Surrogate-model predictions

ML-estimated r2SCAN+rVV10 gives the CrSi2-type TaGe2(10-11)/orthorhombic MoP2(010) interface a work of separation of 1.97 J m⁻².
ML-estimated r2SCAN+rVV10 predicts that the cubic ScPt3(100)/hexagonal ZnS(10-10) interface (remark: this method failed a lab check: work of separation) has a work of separation of 1.64 J m⁻².
ML-estimated r2SCAN+rVV10 gives TiN(001) deposited on B-type pentoxide-type Nb2O5(110) (remark: this method failed a lab check: a work of adhesion's change between two substrates) a work of separation of 1.36 J m⁻².
ML-estimated r2SCAN+rVV10 gives the cubic TiRu(100)/orthorhombic Mg2SiO4(100) interface (remark: this method failed a lab check: work of separation) a work of separation of 1.55 J m⁻².
ML-estimated r2SCAN+rVV10 gives Cmcm Fe3Al2Si4(001) on P63/mmc InSe(0001) (remark: this method failed a lab check: work of separation) a work of separation of 1.09 J m⁻².
ML-estimated r2SCAN+rVV10 gives the orthorhombic CaTi2O4(001)/orthorhombic Cu2ZnSiS4(110) interface (remark: this method failed a lab check: work of separation) a work of separation of 0.98 J m⁻².
ML-estimated r2SCAN+rVV10 predicts that the cubic CoGa(110)/cubic Rb2S(111) interface (remark: this method failed a lab check: work of separation) has a work of separation of 0.39 J m⁻².
ML-estimated r2SCAN+rVV10 gives R3m MoS2(0001) on Fm-3m NaF(100) a work of separation of 0.26 J m⁻².
ML-estimated r2SCAN+rVV10 gives Im-3m W(100) on Cmcm Y3Ge4(001) a work of separation of 3.41 J m⁻².
ML-estimated r2SCAN+rVV10 predicts that Pm-3m CuAu3(111) on Pm-3m Ti3InN(111) has a work of separation of 3.57 J m⁻².
ML-estimated r2SCAN+rVV10 predicts that the orthorhombic perovskite YScO3(001)/rhombohedral SrCN2(01-12) interface has a work of separation of 1.42 J m⁻².
ML-estimated r2SCAN+rVV10 gives the tetragonal InBi(102)/hexagonal Mg(0001) interface a work of separation of 0.81 J m⁻².
ML-estimated r2SCAN+rVV10 predicts that the orthorhombic Pd7Se4(100)/rhombohedral BaTiF6(10-10) interface (remark: this method failed a lab check: work of separation) has a work of separation of 0.33 J m⁻².
ML-estimated r2SCAN+rVV10 gives I41/amd WB(001) on Pnma PbBr2(101) (remark: this method failed a lab check: work of separation) a work of separation of 0.64 J m⁻².
ML-estimated r2SCAN+rVV10 gives Fd-3m NdMg2(111) on Pm-3m TbHg(111) a work of separation of 2.25 J m⁻².
ML-estimated r2SCAN+rVV10 predicts that Pnma NiGe(001) on Cmcm Hf3AlN(001) has a work of separation of 3.16 J m⁻².
ML-estimated r2SCAN+rVV10 gives the orthorhombic ScSi(010)/body-centered cubic Na(100) interface a work of separation of 0.74 J m⁻².
ML-estimated r2SCAN+rVV10 predicts that the trigonal IrGe4(0001)/cubic Mo3Ga(111) interface has a work of separation of 3.95 J m⁻².
ML-estimated r2SCAN+rVV10 gives the body-centered cubic Li(110)/cubic SrS(100) interface (remark: this method failed a lab check: work of separation) a work of separation of 0.49 J m⁻².
ML-estimated r2SCAN+rVV10 gives P21/c Pt5Se4(001) on F-43m BeTe(110) (remark: this method failed a lab check: work of separation) a work of separation of 0.47 J m⁻².
ML-estimated r2SCAN+rVV10 gives the H-phase Ti2AlN(0001)/wolframite-type InNbO4(010) interface (remark: this method failed a lab check: work of separation) a work of separation of 3.9 J m⁻².
ML-estimated r2SCAN+rVV10 predicts that Fm-3m Ni(111) on Cmce Ga(100) has a work of separation of 3.43 J m⁻².
ML-estimated r2SCAN+rVV10 predicts that Pnma Ni2Si(100) on P6/mmm HfB2(11-20) has a work of separation of 4.55 J m⁻².
ML-estimated r2SCAN+rVV10 gives the hexagonal Be(0001)/orthorhombic Nb2B3(111) interface a work of separation of 3.27 J m⁻².